# Values estimated by a neural network for possibly hypothetical materials

formula & symmetry & case & method & remark & acceptor ionization energy (0/1-) [eV] \\
\hline
Cu2HgSiTe2Se2 & C2 & N on Te's site & ML-DD-RSH-CAM & further charges may be stable & 0.06 \\
Hf$_3$SiO$_8$ & P1 & $\mathrm{Si_{Hf}}$ center & ML-hybrid DFT (HSE06) & further charges may be stable & 4.90 \\
Sr$_2$GeTe$_2$Se$_2$ & P2$_1$/m & $\mathrm{Sb_{Ge}}$ center & ML-r²SCAN+rVV10 with HSE06 band edges & further charges may be stable & 0.66 \\
BeO & P63mc & interstitial H & ML-r²SCAN with HSE06 band edges & further charges may be stable & 5.62 \\
Ga2AlS4 & R-3m & Li on S's site & ML-r²SCAN with HSE06 band edges & further charges may be stable & 1.54 \\
Ba2ZnGe2O7 & P-421m & Li on Zn's site & ML-r²SCAN with HSE06 band edges & further charges may be stable & 1.31 \\
CdSbS$_2$Cl & Pnma & $\mathrm{Li_{Cd}}$ center & ML-r²SCAN with HSE06 band edges & further charges may be stable & 0.22 \\
HgGa4As4Se & R3m & Ge on As's site & ML-r²SCAN with HSE06 band edges & further charges may be stable & 0.03 \\